Approximate values from a learned model for real and hypothetical materials (not first-principles results)

Calculations on Tm₃MgScAl₆O₁₆ [Pnma] with ML-r²SCAN yield an E_coh per atom of 6.7 eV per atom.
Calculations on Mg₂NiIn₂ [I4₁/amd] with ML-r²SCAN yield an E_coh per atom of 2.7 eV per atom.
Calculations on Y2Cu2Sn3 [Cmcm] with ML-r²SCAN yield an E_coh per atom of 4.2 eV per atom.
Calculations on RbH₂Te [Cmcm] with ML-r²SCAN+rVV10 yield an E_coh per atom of 2.4 eV per atom.
Calculations on YZnAl₄ [Cmcm] with ML-r²SCAN yield an E_coh per atom of 3.6 eV per atom.
Calculations on Pb2InSnTe4 [R-3m] with ML-r²SCAN+rVV10 yield an E_coh per atom of 3.1 eV per atom.
Calculations on Ta₂Ti₄NbN₃ [Pm] with ML-r²SCAN yield an E_coh per atom of 6.7 eV per atom.
Calculations on Si₂Se [Cmce] with ML-r²SCAN yield an E_coh per atom of 4.1 eV per atom.
Calculations on HfNiBC [P4/nmm] with ML-r²SCAN yield an E_coh per atom of 6.8 eV per atom.
With ML-r²SCAN, we obtain for Mg₇Sn₂Zn₂ [Imm2] an E_coh per atom of 2.0 eV per atom.
Calculations on Fr₃Rb₂NaAg₆Te₆O₁₈ [C2/m] with ML-r²SCAN yield an E_coh per atom of 3.5 eV per atom.
Calculations on Mg₂ZrAlB₈ [Pm] with ML-r²SCAN yield an E_coh per atom of 5.5 eV per atom.
With ML-r²SCAN+rVV10, we obtain for RbTl2CsP4 [I-42m] an E_coh per atom of 2.8 eV per atom.
Calculations on SrY5Ga3Pt [Pmm2] with ML-r²SCAN yield an E_coh per atom of 4.4 eV per atom.
Calculations on Mo₆RuGa₅ [Cmmm] with ML-r²SCAN yield an E_coh per atom of 4.6 eV per atom.
Calculations on Ba₂Ir [P-3m1] with ML-r²SCAN+rVV10 yield an E_coh per atom of 4.1 eV per atom.
Calculations on CsPt₄Si₄ [I4/m] with ML-r²SCAN yield an E_coh per atom of 5.4 eV per atom.
Calculations on CuSe₂ (copper diselenide) [Pnma] with ML-r²SCAN+rVV10 yield an E_coh per atom of 3.3 eV per atom.
Calculations on Ca10ZnCo8N9 [Imma] with ML-r²SCAN yield an E_coh per atom of 4.4 eV per atom.
Calculations on Sr₃PtP₂ [Pnma] with ML-r²SCAN+rVV10 yield an E_coh per atom of 4.4 eV per atom.
With ML-r²SCAN, we obtain for Pt₇In₃ [C2/m] an E_coh per atom of 5.1 eV per atom.
With ML-r²SCAN, we obtain for SrAgCu [Cmcm] an E_coh per atom of 3.0 eV per atom.
With ML-r²SCAN, we obtain for RuGeB₂ [P2₁/m] an E_coh per atom of 5.8 eV per atom.
With ML-r²SCAN, we obtain for Au₂CuAl₄Si₃ [P-4m2] an E_coh per atom of 4.0 eV per atom.
Calculations on PtGe (platinum monogermanide) [Cmcm] with ML-r²SCAN yield an E_coh per atom of 5.2 eV per atom.
With ML-r²SCAN, we obtain for SiMo₃As₂N₂ [I4mm] an E_coh per atom of 5.0 eV per atom.
Calculations on Ba₇Br₂F₁₂ [I4/m] with ML-r²SCAN yield an E_coh per atom of 5.3 eV per atom.
With ML-r²SCAN, we obtain for Ta₄Nb₃Mn [P4/mmm] an E_coh per atom of 6.8 eV per atom.
Calculations on GaPu₂F₈ [C2/m] with ML-r²SCAN yield an E_coh per atom of 5.2 eV per atom.
With ML-r²SCAN+rVV10, we obtain for Sb₆As₈S₂₁ [P31c] an E_coh per atom of 3.2 eV per atom.
Calculations on AlRh₅ [C2/m] with ML-r²SCAN yield an E_coh per atom of 5.5 eV per atom.
With ML-r²SCAN+rVV10, we obtain for C₁₈H₂₀N₈O₂Pd [P-1] an E_coh per atom of 4.8 eV per atom.